Machine-learning estimates, not calculations

ML-estimated r2SCAN+rVV10 predicts that W(110) [Im-3m]/Tc(10-11) [P6_3/mmc] has a separation work of 5.96 J/m^2.
ML-estimated r2SCAN+rVV10 gives P-31m Ta2N(11-2-1) on I4/mmm Pa(110) a separation work of 4.23 J/m^2.